| compound | space group | functional | Fermi velocity v$_{F}$ (rms) [×10⁵ m/s] |
|---|---|---|---|
| ScPtIn$_{5}$ | P4/mmm | ML-r2SCAN | 7.81 |